This document contains no calculations or measurements, only machine-learned estimates of what each named method would give. Some random noise has been added.

The estimated HSE06 result for the stepwise interstitial binding energy of an extra Ni atom between lattice sites added to a cluster of two P substituted next to a vacancy in Ge (remark: all defects neutral) is 3.4 eV.
Within the estimated r2SCAN approximation, the segregation energy (energy change on moving the dopant from inside the semiconductor to its most stable interface site) for one Zr atom in an interstitial position at the plane of contact between ErSi and Si(110) (remark: an idealized interface) takes the value -1.26 eV.
Note on an interstitial sodium atom paired with bromine on a lattice site in C (Fd-3m, no. 227): binding energy (positive if they attract) (between neutral defects) with estimated HSE06 is 0.96 eV.
[estimated HSE06] The total neutral-cluster binding energy for a vacancy whose nearest neighbours include three Sn and one Sb in diamond cubic Si (Fd-3m, cubic) is 4.4 eV.
Estimated r2SCAN+rVV10 | Ir(111) on CaSnO3(001) with B at a dose of 9.0e14 cm^-2 where the two meet (remark: this method failed a lab check: a work of adhesion's change between two substrates) | work of separation (relaxed, with the impurity staying on whichever surface gives the lower energy) | 3.12 J/m²
The estimated HSE06 number for the pair binding energy (neutral charge states, negative if unbound) of a complex of Cr at a site normally held by Mo and Br at a site normally held by S at nearest-neighbour separation in 1L MoS2 is about 1.5 eV.
As for substitutional Pt complexed with substitutional Mo in Ge, the pair binding energy for neutral pair from neutral constituents (isolated defects minus complex) with estimated HSE06 comes out at 0.4 eV.
Checked the estimated HSE06 stepwise interstitial binding energy for the defect in diamond cubic elemental silicon made by adding interstitial F to a vacancy decorated with two B on adjacent substitutional sites (remark: all defects neutral) and got 2.9 eV.
